# Predictions of a model fitted to DFT for possibly hypothetical materials (not calculations)

When C14H10P2NiO4S4 [P-1] is calculated with ML-r2SCAN+rVV10 shifted to the HSE06 gap, the refractive index n (λ → ∞) is 2.0. We ran ML-r2SCAN+rVV10 shifted to the HSE06 gap on C23H29O4As [P1] and found that its refractive index n (λ → ∞) is 1.7. When Yb2CuGe4O12 [P-1] is calculated with ML-r2SCAN shifted to the HSE06 gap, the refractive index n (λ → ∞) is 1.7. When FeSc2Al2O6N [P63mc] is calculated with ML-r2SCAN+U shifted to the HSE06 gap, the refractive index n (λ → ∞) is 2.1. We ran ML-r2SCAN shifted to the HSE06 gap on Sr2P6O17 [P21] and found that its refractive index n (λ → ∞) is 1.57. When KCa4YZn6B6O21 [P-1] is calculated with ML-r2SCAN shifted to the HSE06 gap, the refractive index n (λ → ∞) is 1.7. When SrBe(PO4)F [C2] is calculated with ML-r2SCAN+rVV10 shifted to the HSE06 gap, the refractive index n (λ → ∞) is 1.6. We ran ML-r2SCAN+rVV10 shifted to the HSE06 gap on MnCdI2 [R3m] and found that its refractive index n (λ → ∞) is 2.2. We ran ML-r2SCAN shifted to the HSE06 gap on Ba2FeRuO6 [Cm] and found that its refractive index n (λ → ∞) is 2.5. We ran ML-r2SCAN shifted to the HSE06 gap on Rb2Sr2Np3ZnS12O2 [R3c] and found that its refractive index n (λ → ∞) is 2.5. We ran ML-r2SCAN+rVV10 shifted to the HSE06 gap on Mn12H12Cl4CuN2 [P-1] and found that its refractive index n (λ → ∞) is 2.3. When ScRhBr6 [C2] is calculated with ML-r2SCAN+U+rVV10 shifted to the HSE06 gap, the refractive index n (λ → ∞) is 2.2. When (O10H6)(O8H4N2) [P-1] is calculated with ML-r2SCAN+rVV10 shifted to the HSE06 gap, the refractive index n (λ → ∞) is 1.59. We ran ML-r2SCAN shifted to the HSE06 gap on Ba3PtSn2O9 [P-3m1] and found that its refractive index n (λ → ∞) is 2.2. When Ca2BiMnO6 [C2/m] is calculated with ML-r2SCAN+U shifted to the HSE06 gap, the refractive index n (λ → ∞) is 2.3. When LiMg(TeO4)F [P-1] is calculated with ML-r2SCAN shifted to the HSE06 gap, the refractive index n (λ → ∞) is 1.7. When Cs3Cd2ZnF9 [P-3m1] is calculated with ML-r2SCAN shifted to the HSE06 gap, the refractive index n (λ → ∞) is 1.57. We ran ML-r2SCAN shifted to the HSE06 gap on LiMg2RhF8 [P-421m] and found that its refractive index n (λ → ∞) is 1.52. When ScAl2V4Mo2O18 [Pnma] is calculated with ML-r2SCAN+U shifted to the HSE06 gap, the refractive index n (λ → ∞) is 2.2. We ran ML-r2SCAN shifted to the HSE06 gap on Cd3BeTe4 [P-43m] and found that its refractive index n (λ → ∞) is 2.7. When Y4Ge3S12 [R3c] is calculated with ML-r2SCAN shifted to the HSE06 gap, the refractive index n (λ → ∞) is 2.5. When Si2P2H7 [P-1] is calculated with ML-r2SCAN shifted to the HSE06 gap, the refractive index n (λ → ∞) is 1.9. We ran ML-r2SCAN+rVV10 shifted to the HSE06 gap on SrPb4Se5 [I4/mmm] and found that its refractive index n (λ → ∞) is 3.6. We ran ML-r2SCAN+U shifted to the HSE06 gap on Sr2ScFeO5 [Cmc21] and found that its refractive index n (λ → ∞) is 2.0. When Rb2NaAlF6 [Fm-3m] is calculated with ML-r2SCAN shifted to the HSE06 gap, the refractive index n (λ → ∞) is 1.43. When LuCl2F [P63/mmc] is calculated with ML-r2SCAN+rVV10 shifted to the HSE06 gap, the refractive index n (λ → ∞) is 1.7. We ran ML-r2SCAN shifted to the HSE06 gap+SOC on In2Bi3Sb3Te12 [P3] and found that its refractive index n (λ → ∞) is 5.2. We ran ML-r2SCAN shifted to the HSE06 gap on Ca2TeO5 [C2/c] and found that its refractive index n (λ → ∞) is 1.8. We ran ML-r2SCAN shifted to the HSE06 gap on RbReO3S [P21/c] and found that its refractive index n (λ → ∞) is 1.9. When Cs5SiP3 [Pnma] is calculated with ML-r2SCAN+rVV10 shifted to the HSE06 gap, the refractive index n (λ → ∞) is 2.4. When Sr2OsN4 [P21/m] is calculated with ML-r2SCAN shifted to the HSE06 gap, the refractive index n (λ → ∞) is 2.4. We ran ML-r2SCAN shifted to the HSE06 gap on NaMgBO3 [P63/mmc] and found that its refractive index n (λ → ∞) is 1.58.